Predictions of a model fitted to DFT for possibly hypothetical materials (not first-principles results):

At the ML-r2SCAN level, Re2 Ta1 Ti1 in No. 225 shows a 450 nm reflectance of 52.8 %.

At the ML-r2SCAN level, Pd1 Ru1 Y4 Zn2 in No. 67 (remark: probably metallic, and in good metals electrons carry most of the heat) shows a minimal lattice thermal conductivity (k_min) of 0.641 W/(m K).

At the ML-r2SCAN level, Au6 In1 Y2 in No. 164 shows an average sound speed v_avg of 1.28 km s⁻¹.

At the ML-r2SCAN with HSE06 band edges level, an O self-interstitial (O_i) in O5 Sb1 V1 in No. 14 (Δμ at the growth limit of lowest defect ΔH_f) (remark: further charges may be stable) shows a charge-state 0 formation energy (E_F at the VB maximum) of 2.87 eV.